These notes report only estimates from a machine-learned model of what the named methods would give, not calculations or measurements. Some random noise has been added.

The short answer is that the ML-HSE06 pair binding energy (neutral charge states, negative if unbound) for Ge on the W sublattice paired with one Hf atom adsorbed on the sheet at nearest-neighbour distance in monolayer WSe2 is 2.9 eV.
Using ML-HSE06, we find that the defect binding energy (pair and separate parts all uncharged, positive means bound) for the 1NN complex of one Sb atom in place of a host Al atom with Be at a site normally held by Al in AlN is 5.1 eV.
The predicted pairing energy (isolated neutral defects minus neutral pair, positive if bound) for Ni substituting for Al directly beside Ta at a site normally held by Al in Al2O3 (C2/m), using ML-HSE06, is 1.8 eV.
Result for the F interstitial in the first coordination shell of a single H interstitial in ZrSiO4, ML-HSE06 level, neutral complex binding energy: 5.31 eV.
Turning to zinc-blende AlAs containing a single Ca atom replacing Al and O at a site normally held by As as nearest neighbours, the ML-HSE06 neutral-pair binding energy (positive when the pair is more stable than its separate neutral parts) amounts to 3.0 eV.
The table lists the ML-HSE06 pairwise binding energy for one Mn atom in place of a host Sc atom and a vacancy on the O sublattice on neighbouring sites in Sc2O3 (remark: all defects neutral) as about 1.1 eV.
Estimated binding energy (energy released when two neutral defects form a neutral pair) for bulk 2H-WSe2 with substitutional Zn on the W site sitting right next to an extra Na atom between lattice sites (ML-HSE06): 1.7 eV.
The ML-HSE06 prediction for the neutral-pair binding energy (positive when the pair is more stable than its separate neutral parts) of the nearest-neighbour configuration of Na occupying one Ga site and a single Se atom replacing O in β-Ga2O3 is 0.2 eV.
Modelling Al2O3 (R-3c) containing one C atom in place of a host O atom and an interstitial Sc atom as nearest neighbours with ML-HSE06, one finds that the pairing energy (isolated neutral defects minus neutral pair, positive if bound) is 7.30 eV.
